Output of a DFT surrogate for possibly hypothetical materials

compound & symmetry & system & method & remark & result \\
\hline
SnNi & P4/mmm & (201) surface & ML-DFT (r2SCAN) & - & work function 4.4 eV \\
Co2VO6 & P-31m & O migration by the interstitial mechanism, path: the easiest & ML-r2SCAN on a learned potential's paths & - & migration barrier 1.1 eV \\
ThTi$_{2}$O$_{6}$ & C2/c & - & ML-hybrid DFT (HSE06) & - & static dielectric constant 33 \\
As23Se2S24Cl23 & P1 & - & ML-HSE06+D3 & - & formation energy -0.3 eV/atom \\
GePt3In2Sb6 & P-3m1 & - & ML-r2SCAN+rVV10 & - & estimated band gap 0.0 eV \\
Rh(111) on top of BaMoO$_{4}$(001), coincidence cell 3 & - & - & ML-r2SCAN+rVV10 with HSE06 band edges & this method failed a lab check & electron barrier 1.4 eV \\
(010) Sr$_{2}$ScSnSe$_{5}$ surface & Cmc2$_{1}$ & - & ML-r2SCAN+rVV10 & - & work function 4.8 eV \\
amorphous Nd0.7Hf0.3O1.2N0.3 on GaN & - & - & ML-r2SCAN with hybrid band edges & a learned potential made the glass; this method failed a lab check; 4f levels left out & electron barrier 1.2 eV \\
Y$_{3}$Ti$_{5}$Nb$_{2}$N$_{5}$ & C2/m & - & ML-DFT (r2SCAN) & - & resistivity at 300 K 60 μΩ cm \\
H-terminated diamond(110)/ScNi$_{2}$Ga interface & - & - & ML-r2SCAN with HSE06 band edges & this method failed a lab check & electron barrier 4.7 eV \\
Ba$_{0.5}$Sr$_{0.5}$HfO$_{3}$/La$_{0.5}$Bi$_{0.5}$InO$_{3}$ heterostructure, pseudomorphic on Sr$_{0.5}$Pb$_{0.5}$TiO$_{3}$(001) & - & - & an ML model of a dielectric-dependent hybrid+SOC & this method failed a lab check & hole barrier from the first layer into the second -1.2 eV \\
Si-Ca-B-Al-O glass (cation ratio Si:Ca:B:Al = 49:24:18:9) & - & - & ML-r2SCAN+rVV10 & a learned potential made the glass & Young's modulus 63 GPa \\